Wherever a method is named below, the value is a machine-learned estimate of what it would give, not a calculation or measurement. Some random noise has been added.

For a H_C-W_C pair in cubic diamond (carbon), the ML-HSE06 binding energy (positive if they attract) (between neutral defects) is about 7.20 eV.
The entry for rock salt-structured TaN (001) covered first with a sheet density of 5.2e14 Zr atoms per cm² and then with Mo (110) (remark: not checked against measurements) records the ML-r2SCAN film-substrate work of separation (including relaxation, with the impurity remaining on the surface where it is more stable) as 2.1 J m⁻².
When Cu (001) on Sb2O3 (100) with an amount of H equivalent to 0.14 ML between them (remark: not checked against measurements) is treated with ML-r2SCAN, the relaxed interfacial work of separation is 0.3 J m⁻².
For the Al_Si substitutional defect where Ni3Ge meets Si (111) (remark: an idealized interface), the minimum segregation energy (interface minus semiconductor interior, at the most favourable site) expected from ML-r2SCAN is -1.17 eV.
The ML-HSE06 number for the binding energy (positive if they attract) (between neutral defects) of a substitutional oxygen impurity at the tellurium site complexed with a substitutional phosphorus impurity at the cadmium site in zinc-blende CdTe is 1.60 eV.
Applied to the interface between Sr (111) and Ta2C (01-11) containing 9.3 atoms/nm² of C (remark: this method has passed no lab check, and failed one on pairs that react), ML-r2SCAN+rVV10 gives the relaxed work of separation as 2.4 J m⁻².
Result for the Mn_i–Ti_i pair in m-hafnium oxide, ML-HSE06 level, E_bind (neutral defects, > 0 is attractive): about 0.7 eV.
With the ML-HSE06 functional, the binding energy of the complex (neutral defects, > 0 is attractive) for Re_Si-Y_Si in Si works out to 2.3 eV.
Result for substitutional Ga on the Si site at the junction of Ta0.8Zr0.2O2.4 and SiGe3 (001) (remark: an idealized interface; a learned potential made the glass), ML-r2SCAN level, segregation energy (final minus initial energy as the dopant leaves the semiconductor interior for the best interface site): about 0.0 eV.
Evaluating the work of separation for the Pd (111)/MoO2 (100) interface after the addition of Mn at 2/3 monolayer coverage (remark: this method has passed no lab check, and failed one on pairs that react) with ML-r2SCAN+rVV10 gives 2.8 J m⁻².
The entry for Sb on O's site next to interstitial O in bixbyite In2O3 (Ia-3) records the ML-HSE06 Eb for neutral defects (isolated defects minus complex) as 2.0 eV.
Within ML-r2SCAN+rVV10, the work of adhesion (energy per area to part the interface into relaxed surfaces, leaving the impurity where the energy is lower) for an interface holding F at an areal density of 2.4 nm^-2 between Rh (111) and α-cristobalite-structured SiO2 (101) (remark: this method failed a lab check: a work of adhesion's change between two substrates) comes to 0.56 J m⁻².
Evaluating the stepwise interstitial binding energy for the defect in diamond-cubic Ge (Fd-3m) made by adding an interstitial Na atom to a cluster of four Se substituted next to a vacancy (remark: all defects neutral) with ML-HSE06 gives about 1.8 eV.
The short answer is that the ML-HSE06 binding energy (positive if they attract) (between neutral defects) for a nitrogen–cobalt defect pair (N_{i}–Co_{Ge}) in α-germanium is 1.6 eV.
Our ML-HSE06 estimate of the total binding energy (neutral cluster relative to all its separate neutral parts, positive if bound) for a cluster of two Ga and one Bi substituted next to a vacancy in Ge is about 3.03 eV.
For cobalt incorporated on the silicon sublattice complexed with a vanadium interstitial defect in 3C-silicon carbide, we find the ML-HSE06 binding energy (positive if they attract) (between neutral defects) to be about 3.6 eV.
